Neural-network predictions for materials that may not exist:

ML-r2SCAN predicts that Ti2TaB4 (Imm2) has a direction-averaged coefficient of linear thermal expansion (CLTE) at room temperature of 5.2 ppm/K.
ML-r²SCAN+rVV10 gives an orthorhombic Ti3B4(001)/tetragonal Ba2CaWO6(110) junction (remark: this method failed a lab check) a work of interfacial separation of 2.05 J m-2.
ML-r2SCAN gives melt-quenched amorphous B0.78Ti0.22O1.61 (remark: a learned potential made the glass) a low-frequency dielectric constant of 6.01.
ML-r²SCAN+rVV10 with HSE06 band edges predicts that a Cl(Te) center in Te (#148) (in the growth regime where the defect forms most readily) (remark: further charges may be stable) has a defect formation energy E^f for a mid-gap Fermi level of 0.84 eV.
ML-r2SCAN predicts that melt-quenched amorphous Fe0.45Si0.16B0.24P0.15 (remark: a learned potential made the glass) has an energy of formation ΔE_f of -0.01 eV/atom.
ML-r²SCAN+rVV10 predicts that KRb14Li7Pb8Cl38 (P-1) has an effective mass of a hole (m*_h) of 3.12 m_e.
ML-r2SCAN gives Ca2Pd4Ge3 (Cmce) a shear modulus μ of 33.9 GPa.
ML-HSE06 with spin-orbit coupling where it matters gives NaInSiO4 (#62) (carriers: electrons) an effective mass of electrons of 0.41 m_e.
ML-r²SCAN with HSE06's shift predicts that melt-quenched amorphous Si0.61Zn0.23Ge0.16O1.77 (remark: a learned potential made the glass; this method failed a lab check) has an estimated E_Tauc of 4.87 eV.
ML-r²SCAN+rVV10 predicts that Fr5Cs35Br7ClF32 (#12) has an effective mass of a hole (m*_h) of 6.2 m_e.
ML-r2SCAN gives Sr2Al2O5 (C2/m) a high-frequency dielectric constant ε_∞ (r2SCAN) of 3.00.
ML-r²SCAN with HSE06's shift predicts that amorphous Ba53Ca33Si14 oxide (remark: a learned potential made the glass; this method failed a lab check) has an estimated E_Tauc of 4.19 eV.
ML-r2SCAN predicts that a VRh contact to AlP(110) has a specific interfacial energy of 0.41 J m-2.
ML-r²SCAN+rVV10 gives a Ti5ZrN4(131) slab (#12) an E_surf of 1.92 J m-2.
ML-r²SCAN+rVV10 gives melt-quenched amorphous Sb0.2Se0.58S0.22 (remark: a learned potential made the glass) an energy of formation ΔE_f of -0.02 eV/atom.
ML-r2SCAN gives Ti2Rh2Sn (#127) a plasma frequency of 2.83 eV.